Calculated results with some random noise added

1. cubic Y2O3 (space group Ia-3), Si on Y's site next to a vacancy of Y: approximate HSE06 (remark: the host may rearrange around Si_Y–v_Y(0)) binding energy (positive if they attract) (between neutral defects) 4.86 eV
2. rutile germanium(IV) oxide, Sb diffusing interstitially, net charge +5: approximate r²SCAN migration barrier (along [0 1 0]) 2.77 eV